Machine-learning estimates, not calculations

## monoclinic HfO2, Ni at a site normally held by Hf directly beside substitutional Al on the Hf site
surrogate HSE06 results
remark: shallow levels aren't counted
-1/-2 charge-state transition energy above the VBM: 1.92 eV

## diamond-cubic Ge (space group No. 227), substitutional arsenic impurity adjacent to vanadium in an interstitial position
surrogate HSE06 hybrid DFT results
remark: shallow levels aren't counted
ε(+2/+1) − Ev: 0.3 eV

## hexagonal BN, substitutional N on the B site in the first coordination shell of the Li-on-B substitution
estimated HSE06 results
remark: shallow levels aren't counted
E(+2/+1) − E_VBM: 0.22 eV

## monoclinic ZrO2, N on O's site next to interstitial Cu
estimated HSE06 results
remark: shallow levels aren't counted
transition level above valence band (0/-2): 4.9 eV

## α-quartz SiO2, S_O-F_i pair
ML-HSE06 results
remark: shallow levels aren't counted
position of the +2/+1 level above the VBM: 0.43 eV

## zinc-blende ZnSe, Zr-on-Zn substitution in the first coordination shell of a vacancy on the Zn sublattice
surrogate HSE06 results
remark: shallow levels aren't counted
thermodynamic charge transition level (+1/0) from the valence band: 0.11 eV

## β-Si3N4 (space group P63/m), complex of the Ga_N substitutional defect and interstitial Fe at nearest-neighbour separation
ML-estimated HSE06 results
remark: shallow levels aren't counted
E(+2/+1) − E_VBM: 1.39 eV

## argutite (GeO2), single O vacancy and one Cl atom in place of a host O atom on neighbouring sites
ML-HSE06 results
remark: shallow levels aren't counted
+3/+1 thermodynamic level (from VBM): 2.19 eV

## bulk 2H-WS2, Na_W-Fe_i complex
ML-HSE06 results
remark: shallow levels aren't counted
0/-1 ionization level above the VBM: 0.28 eV

## tetragonal SrTiO3, interstitial Cl in the first coordination shell of Sc substituting for Ti
surrogate HSE06 results
remark: shallow levels aren't counted
energy of the +1/0 transition above the valence band top: 0.5 eV

## C (space group Fd-3m), substitutional O on the C sublattice next to interstitial N
ML-HSE06 results
remark: shallow levels aren't counted
transition level above valence band (0/-1): 3.89 eV

## bixbyite In2O3 (space group Ia-3), Li on In's site next to Li on In's site
ML-estimated HSE06 results
remark: shallow levels aren't counted
E(-3/-4) − E_VBM: 2.55 eV

## crystalline InGaZnO4, with Ga and Zn ordered in rows, P-on-O substitution with Ge occupying one In site as its nearest neighbour
ML-HSE06 results
remark: shallow levels aren't counted
ε(+2/+1) referenced to the valence band edge: 1.66 eV

## rutile TiO₂ (space group P4₂/mnm, tetragonal), complex formed by vanadium at an interstitial site and a substitutional yttrium impurity at the titanium site
surrogate HSE06 results
remark: shallow levels aren't counted
triple donor level (3+/2+) above Ev: 0.28 eV

## cubic Y2O3 (space group Ia-3), vacant O site and the Zn_Y substitutional defect side by side
ML-HSE06 results
remark: shallow levels aren't counted
0/-1 ionization level above the VBM: 4.32 eV

## orthorhombic Si2N2O, interstitial H and a single Mg atom replacing Si side by side
estimated HSE06 results
remark: shallow levels aren't counted
E(-1/-3) − E_VBM: 5.59 eV

## ceria (CeO2), beryllium on the cerium site paired with substitutional germanium on the cerium sublattice
ML-predicted HSE06 results
remark: shallow levels aren't counted
+2/+1 ionization level above the VBM: 0.64 eV

## fluorite CaF2, nearest-neighbor pair of oxygen on the fluorine site and an As_F substitution
ML-predicted HSE06 results
remark: shallow levels aren't counted
+3/+2 thermodynamic level (from VBM): 3.07 eV

## Hf0.5Zr0.5O2 in hafnia's polar orthorhombic form, with Hf and Zr in alternate (001) planes, first-neighbour pair formed by the V_O defect and Fe on the Zr sublattice
ML-predicted HSE06 results
remark: shallow levels aren't counted
+1/0 level relative to the VBM: 2.56 eV

## α-Al2O3, Al vacancy next to an interstitial Mn atom
ML-predicted HSE06 results
remark: shallow levels aren't counted
+1/0 level relative to the VBM: 1.98 eV

## 2H-MoS2, N on S's site next to interstitial O
ML-estimated HSE06 results
remark: shallow levels aren't counted
transition level above valence band (0/-1): 0.35 eV

## monoclinic Ga2O3, complex of Be in place of one Ga atom and a Te_O substitution
estimated HSE06 results
remark: shallow levels aren't counted
transition level above valence band (+3/+1): 1.41 eV

## sphalerite (ZnS), Na on Zn's site next to interstitial Cl
estimated HSE06 results
remark: shallow levels aren't counted
transition level above valence band (0/-1): 1.52 eV

## cubic Sc2O3 (space group Ia-3), single Sc vacancy directly beside a single Ge atom replacing Sc
ML-estimated HSE06 results
remark: shallow levels aren't counted
+2/+1 ionization level above the VBM: 0.68 eV

## wurtzite GaN (space group P63mc), Na on Ga's site next to Sc on Ga's site
ML-estimated HSE06 results
remark: shallow levels aren't counted
ε(+1/0) above the valence band maximum: 0.08 eV

## wurtzite AlN (space group P63mc), substitutional Ti on the Al sublattice paired with an extra, interstitial Fe atom
ML-predicted HSE06 results
remark: shallow levels aren't counted
position of the +2/+1 level above the VBM: 2.43 eV

## zircon-type ZrSiO4, nearest-neighbor pair of a vacant Si site and a Re atom occupying a Si site
ML-estimated HSE06 results
remark: shallow levels aren't counted
+3/+2 level relative to the VBM: 0.92 eV

## rhombohedral perovskite LaAlO3, one N atom in an interstitial position next to one C atom in place of a host O atom
estimated HSE06 results
remark: shallow levels aren't counted
transition level above valence band (+8/+7): 0.27 eV

## wurtzite ZnO, one S atom in place of a host O atom directly beside N substituting for O
ML-predicted HSE06 results
remark: shallow levels aren't counted
thermodynamic charge transition level (+3/+1) from the valence band: 0.54 eV

## zircon-type HfSiO4, Lu_Si-Sn_Si pair
ML-HSE06 results
remark: shallow levels aren't counted
ε(+2/+1) above the valence band maximum: 0.17 eV

## 4H-SiC, Cl in place of one C atom next to a N atom occupying a C site
ML-predicted HSE06 results
remark: shallow levels aren't counted
ε(+4/+3) − E_V: 1.23 eV

## zinc-blende GaAs, nearest-neighbor pair of Ta in place of one Ga atom and N at an As site
estimated HSE06 results
remark: shallow levels aren't counted
+1/0 charge-state transition energy above the VBM: 0.66 eV